According to ML-r2SCAN+rVV10 and r2SCAN, Ba₂GeSe₅ (#8) has an absolute value of the hydrostatic piezoelectric charge coefficient of 10.34 pC/N. According to ML-DFT-r2SCAN, Ca2AcTaN4 (Pmn21) has an absolute value of the hydrostatic piezoelectric charge coefficient of 15.91 pC/N. At the ML-r2SCAN+rVV10 and r2SCAN level, CdAl₂Se₄ (#82) shows an absolute value of the hydrostatic piezoelectric charge coefficient of 0.00 pC/N. According to ML-r2SCAN+rVV10 and r2SCAN, RbGaCl₄ (#19) has an absolute value of the hydrostatic piezoelectric charge coefficient of 0.00 pC/N. At the ML-DFT-r2SCAN level, KZn₂(BO₃)Cl₂ (#155) shows an absolute value of the hydrostatic piezoelectric charge coefficient of 0.05 pC/N. At the ML-r2SCAN+U and HSE06 level, Mn₂(PO₄)Cl (#33) shows an absolute value of the hydrostatic piezoelectric charge coefficient of 1.68 pC/N. According to ML-DFT-r2SCAN, Bi₂GeTiO₆ (#8) has an absolute value of the hydrostatic piezoelectric charge coefficient of 39.82 pC/N. At the ML-DFT-r2SCAN level, ZnInGaAg2TeS4 (P212121) shows an absolute value of the hydrostatic piezoelectric charge coefficient of 0.31 pC/N. According to ML-r2SCAN+U and HSE06, MgThWO₆ (#149) has an absolute value of the hydrostatic piezoelectric charge coefficient of 0.08 pC/N. At the ML-DFT-r2SCAN level, TlZn₂(BO₃)I₂ (#155) shows an absolute value of the hydrostatic piezoelectric charge coefficient of 0.09 pC/N. According to ML-DFT-r2SCAN, YLiSe₂ (#19) has an absolute value of the hydrostatic piezoelectric charge coefficient of 0.02 pC/N. At the ML-DFT-r2SCAN level, YLa₂PrO₆ (#146) shows an absolute value of the hydrostatic piezoelectric charge coefficient of 7.62 pC/N. According to ML-DFT-r2SCAN, LaBi2InO6 (R3) has an absolute value of the hydrostatic piezoelectric charge coefficient of 31.47 pC/N. At the ML-r2SCAN+U and HSE06 level, BaCaCrNbO₆ (#7) shows an absolute value of the hydrostatic piezoelectric charge coefficient of 0.90 pC/N. According to ML-DFT-r2SCAN, Al₂SeTe₂ (#109) has an absolute value of the hydrostatic piezoelectric charge coefficient of 1.56 pC/N.